Estimated by a model fitted to DFT

rhombohedral Ni₃S₂(011̄2) on cubic Cu₃NbSe₄(110) was studied in ML-estimated r2SCAN+rVV10 (remark: this method failed a lab check: work of separation), where its work of separation per unit area equals 1.3 J m-2. Within ML-estimated r2SCAN+rVV10, bcc Cs(110) on tetragonal TaAs(101) is found to have a work of separation per unit area of 1.3 J m-2.